Estimates, from a fitted model

For each compound: ML-estimated static dielectric constant; ML-estimated high-frequency permittivity; ML-estimated volume per atom V₀ [Å³]
Ba<sub>2</sub>Fe<sub>3</sub>As<sub>2</sub>O<sub>2</sub> 21.0 10.9 18.47
Pb5Nb2Sb2O15 [P-3m1] 124 5.8 14.17
sodium neodymium vanadium sulfide (NaNdV<sub>2</sub>S<sub>7</sub>) 13.9 7.2 21.2
Pb<sub>0.94</sub>Sr<sub>0.06</sub>Zr<sub>0.45</sub>Ti<sub>0.55</sub>O<sub>3</sub> 303 5.7 13.50
calcium strontium niobium oxide (Ca<sub>4</sub>SrNb<sub>4</sub>O<sub>15</sub>) 43.2 4.40 12.70
lithium magnesium palladium oxide (Li<sub>2</sub>MgPdO<sub>4</sub>) 11.0 4.99 9.19
Li2Cr2S5 14.1 7.8 16.85
vanadium silver sulfide (VAg<sub>3</sub>S<sub>4</sub>) 6.8 5.9 23.5
NaMgBiWO<sub>6</sub> 31.0 4.53 12.54
Ca<sub>2</sub>Cl<sub>10</sub>Cu<sub>3</sub> 5.7 3.19 23.9
aluminum copper selenide (Al<sub>2</sub>CuSe<sub>4</sub>) 8.8 6.1 22.8
Na3Tl2P3O12 9.7 2.93 12.55
LaSr<sub>3</sub>P<sub>3</sub>O<sub>12</sub> [R-3m] 10.4 2.96 13.35
Cs3SrBr5 6.1 2.65 42.2
Sn0.08Si0.92 12.5 12.6 21.0
MoCu2V2O10 11.1 4.56 12.51